# Machine-learning estimates for real and hypothetical materials (not calculations)

Q: What does ML-r2SCAN give for Pd9As2Se in P4/mmm?
A: The minimum plasma energy ħω_p is 2.83 eV.

Q: What does ML-r2SCAN give for YSbZnGa in Pmmm?
A: The minimum plasma energy ħω_p is 5.46 eV.

Q: What does ML-r2SCAN give for Ni10Cu6Mn3Ti18Hf3 in R-3m?
A: The minimum plasma energy ħω_p is 1.51 eV.

Q: What does ML-r2SCAN give for W2MoAl in Ama2?
A: The minimum plasma energy ħω_p is 4.10 eV.

Task: estimate the ML-r2SCAN result for Hf9GeIr3N4 in R3m.
Answer: minimum plasma energy ħω_p 1.71 eV

Q: What does ML-r2SCAN give for MgCoGe4 in Cmcm?
A: The minimum plasma energy ħω_p is 3.24 eV.

Q: What does ML-r2SCAN give for the Ti-Ni-Rh compound Ti2Ni3Rh in P6_3/mmc?
A: The minimum plasma energy ħω_p is 2.36 eV.

Task: estimate the ML-r2SCAN result for H4Rh3Au8I3 in Pmma.
Answer: minimum plasma energy ħω_p 1.20 eV

Task: estimate the ML-r2SCAN result for the Au-Sn compound Au5Sn2 in C2/c.
Answer: minimum plasma energy ħω_p 4.79 eV

Q: What does ML-r2SCAN give for FeNi5Ge5Ru in P4/mmm?
A: The minimum plasma energy ħω_p is 2.18 eV.

Q: What does ML-r2SCAN give for the uranium tantalum nitride UTaN2 in I4_1/amd?
A: The minimum plasma energy ħω_p is 2.60 eV.

Task: estimate the ML-r2SCAN result for Hf4TaZn2Co3Pt3 in Imm2.
Answer: minimum plasma energy ħω_p 1.65 eV

Q: What does ML-r2SCAN give for the Na-U-Ag-Ni compound Na2UAgNi2 in C2/m?
A: The minimum plasma energy ħω_p is 1.29 eV.

Task: estimate the ML-r2SCAN result for La2Pt4GaGe3 in P-4m2.
Answer: minimum plasma energy ħω_p 2.47 eV

Task: estimate the ML-r2SCAN result for the sodium aluminum carbide NaAl2C2 in Fddd.
Answer: minimum plasma energy ħω_p 1.71 eV

Q: What does ML-r2SCAN give for La5Y2 in C2/c?
A: The minimum plasma energy ħω_p is 1.91 eV.